{"compound": "GeAsS", "space_group": "#2", "system": "(1-11) slab", "method": "ML-r²SCAN+rVV10", "ionization energy [eV]": 5.47}
{"compound": "Tl3La3ZrS8", "space_group": "#166", "system": "(11-20) slab", "method": "ML-r²SCAN+rVV10", "ionization energy [eV]": 4.99}
{"compound": "NaAgSe2", "space_group": "Pnnm", "system": "(010) surface", "method": "ML-r2SCAN", "ionization energy [eV]": 5.23}
{"compound": "Te2H6S", "space_group": "P21/m", "system": "(11-1) surface", "method": "ML-r2SCAN", "ionization energy [eV]": 5.76}
{"compound": "Cs3MgF5", "space_group": "I4/mcm", "system": "(101) surface", "method": "ML-r2SCAN", "ionization energy [eV]": 5.88}
{"compound": "KTiFO6", "space_group": "P312", "system": "(0001) surface", "method": "ML-r2SCAN", "ionization energy [eV]": 5.40}
{"compound": "Cs3YIrBi", "space_group": "Pmn21", "system": "(010) surface", "method": "ML-r2SCAN", "ionization energy [eV]": 1.81}
{"compound": "TmAsTe", "space_group": "#29", "system": "(010) slab", "method": "ML-r²SCAN+rVV10", "remark": "4f levels left out", "ionization energy [eV]": 5.23}
{"compound": "Sr5Ge2N6", "space_group": "#15", "system": "(110) slab", "method": "ML-r2SCAN", "ionization energy [eV]": 2.51}
{"compound": "K2Y2UTe6", "space_group": "#12", "system": "(11-2) slab", "method": "ML-r²SCAN+rVV10", "ionization energy [eV]": 4.52}
{"compound": "CuSbS3", "space_group": "#148", "system": "(0001) slab", "method": "ML-r2SCAN", "ionization energy [eV]": 5.96}
{"compound": "Sc2O2S", "space_group": "#164", "system": "(01-12) slab", "method": "ML-r2SCAN", "ionization energy [eV]": 5.65}
{"compound": "Li2MgFeO4", "space_group": "#31", "system": "(010) slab", "method": "ML-r²SCAN+U", "ionization energy [eV]": 5.40}
{"compound": "Fe5O5N", "space_group": "#2", "system": "(001) slab", "method": "ML-r²SCAN+U+rVV10", "ionization energy [eV]": 4.84}
{"compound": "V3CoO5", "space_group": "#15", "system": "(11-3) slab", "method": "ML-r²SCAN+rVV10", "ionization energy [eV]": 3.64}
{"compound": "CN3SO2F3", "space_group": "#14", "system": "(111) slab", "method": "ML-r²SCAN+rVV10", "ionization energy [eV]": 8.52}
{"compound": "Na2FeS2", "space_group": "#72", "system": "(112) slab", "method": "ML-r2SCAN", "ionization energy [eV]": 3.26}
{"compound": "Tl2Pb2ZrTe5", "space_group": "#76", "system": "(110) slab", "method": "ML-r²SCAN+rVV10", "ionization energy [eV]": 4.58}
{"compound": "CaCO3", "space_group": "#194", "system": "(10-12) slab", "method": "ML-r²SCAN+rVV10", "ionization energy [eV]": 5.85}
{"compound": "CaMg14CrFeO17", "space_group": "#81", "system": "(102) slab", "method": "ML-r²SCAN+U", "ionization energy [eV]": 2.54}
{"compound": "Cs2ZnGeCl6", "space_group": "#225", "system": "(111) slab", "method": "ML-r2SCAN", "ionization energy [eV]": 5.58}
{"compound": "SrIn2GeO6", "space_group": "P-1", "system": "(10-1) surface", "method": "ML-r²SCAN+rVV10", "ionization energy [eV]": 6.18}
{"compound": "Y6MnSn2S14", "space_group": "P3", "system": "(0001) surface", "method": "ML-r²SCAN+rVV10", "ionization energy [eV]": 5.39}
{"compound": "Si2HN3", "space_group": "#193", "system": "(10-11) slab", "method": "ML-r²SCAN+rVV10", "ionization energy [eV]": 5.93}
{"compound": "BaMg2O2", "space_group": "#141", "system": "(100) slab", "method": "ML-r2SCAN", "ionization energy [eV]": 2.54}
{"compound": "DyTa3S6", "space_group": "P6322", "system": "(0001) surface", "method": "ML-r²SCAN+rVV10", "remark": "4f levels left out", "ionization energy [eV]": 2.24}
{"compound": "Ag6C2O7", "space_group": "#13", "system": "(010) slab", "method": "ML-r2SCAN", "ionization energy [eV]": 5.51}
{"compound": "BaBi3O4TeBr", "space_group": "#129", "system": "(001) slab", "method": "ML-r2SCAN", "ionization energy [eV]": 5.19}
{"compound": "LuF3", "space_group": "P-3c1", "system": "(0001) surface", "method": "ML-r2SCAN", "ionization energy [eV]": 9.36}
{"compound": "SrZn2MoO6", "space_group": "Immm", "system": "(011) surface", "method": "ML-r2SCAN", "ionization energy [eV]": 5.65}
{"compound": "Sr2InGaO5", "space_group": "Imma", "system": "(001) surface", "method": "ML-r2SCAN", "ionization energy [eV]": 5.37}
{"compound": "InB3As4", "space_group": "I-42m", "system": "(100) surface", "method": "ML-r2SCAN", "ionization energy [eV]": 5.06}